Output of a DFT surrogate (not calculations)

At the ML-r²SCAN level, Ca₃Mg₂Al₅V₅O₂₅ in P2₁/c shows an effective hole mass of 12.5 mₑ.
At the ML-r²SCAN level, NaSiB₃ in R-3m shows an effective hole mass of 0.68 mₑ.
At the ML-r2SCAN+U level, Fe₂W₃O₁₂ in R-3 shows an effective hole mass of 18.0 mₑ.
According to ML-r²SCAN, BaCaAg₂S₂F₂ in P4mm has an effective hole mass of 1.24 mₑ.
According to ML-r²SCAN, Y₂ScGaS₆ in R3 has an effective hole mass of 1.11 mₑ.
According to ML-r2SCAN+U, Ni₂MoO₆ in Pbcn has an effective hole mass of 3.17 mₑ.
According to ML-r²SCAN, Lu₂HfO₄S in R-3m has an effective hole mass of 1.00 mₑ.
According to ML-r2SCAN+rVV10, Pd₅P₈S₂ in P2₁/c has an effective hole mass of 0.88 mₑ.
At the ML-r2SCAN+rVV10, averaged at 300 K level, Li₂Al₄O₇ in P2₁/c shows a ⟨mh*⟩ of 5.1 mₑ.
According to ML-r²SCAN, Pb₃Cd₂O₈ in C2/m has an effective hole mass of 2.79 mₑ.
At the ML-r2SCAN+rVV10 level, FrNaTe in P4/nmm shows an effective hole mass of 1.57 mₑ.
According to ML-r2SCAN+rVV10, KAg₂PaS₄ in P2/m has an effective hole mass of 0.70 mₑ.
At the ML-r2SCAN+rVV10 level, PbSn₄O₅ in Immm shows an effective hole mass of 0.76 mₑ.
At the ML-r2SCAN+rVV10 level, RbHCl₂ in Cm shows an effective hole mass of 3.4 mₑ.
At the ML-r²SCAN level, GaAl3N4 in Pm shows an effective hole mass of 1.66 mₑ.
According to ML-r²SCAN, SrRuF₆ in R-3m has an effective hole mass of 17.3 mₑ.
According to ML-r2SCAN+rVV10, Tl4GeTiSe6 in P1 has an effective hole mass of 1.09 mₑ.
At the ML-r2SCAN+rVV10 level, AgCd₃Pd(PO₄)₃ in Cmcm shows an effective hole mass of 3.00 mₑ.
According to ML-HSE06 with spin-orbit coupling where it matters, averaged at 300 K, over all directions, Y₂Be₂HgSeS₅ in Cc has a HSE06 mean hole effective mass mh* of 0.95 mₑ.
According to ML-r2SCAN+rVV10, Rb₃NaBr₄ in Cmmm has an effective hole mass of 3.3 mₑ.
According to ML-r²SCAN, KEu(SeO₄)₂ in C2/m has an effective hole mass of 8.5 mₑ.
At the ML-r2SCAN+rVV10 level, K2TeBr4 in I4/mmm shows an effective hole mass of 6.4 mₑ.
According to ML-r2SCAN+rVV10, Cs(NH₃)₂Cl in Ibam has an effective hole mass of 3.9 mₑ.
According to ML-r²SCAN, CaBiRuO6 in P-31c has an effective hole mass of 5.7 mₑ.